Estimates, from a fitted model

# ML-estimated E_g [electron volts]; ML-estimated formation enthalpy [eV/atom]; ML-estimated highest optical mode frequency [cm⁻¹]; ML-estimated thermal conductivity [W/(m K)]; ML-estimated mean atomic volume [Å³ per atom]
Cu0.87Al1.13O1.9: 3.37, -2.45, 791, 9, 10.10
ErTl9In4Te12: 0.76, -0.46, 172, 0.34, 32.5
K3Ta2As0.8Bi0.2S11: 2.08, -0.92, 501, 0.8, 25.0
Mn(YSe2)2 (space group C2/m): 2.07, -1.75, 232, 2.4, 27.0
BeHg3Se4: 0.74, -0.37, 470, 0.9, 24.9
YTaS4: 1.60, -1.59, 402, 1.7, 22.0
ZnIn2Te3.25S0.75: 1.58, -0.53, 290, 1.5, 31.3
Ba4WN4Cl2: 2.74, -1.56, 922, 1.4, 23.8